The room-temperature ML-estimated lattice constant a for Al2 Ce3 Dy6 (Im-3m) is approximately 9.28 angstroms.